Machine-learning estimates, not calculations

GaP in F-43m, Ni migration by the interstitial mechanism, zinc-blende, charge +1; ML-predicted r²SCAN; migration barrier 0.38 eV